Neural-network predictions for possibly hypothetical materials:

CsAsO3 in C2/c, No. 15, absolute temperature 300 K
functional: ML-r²SCAN
heat capacity weighted anharmonic linewidth percent of frequency: 6.4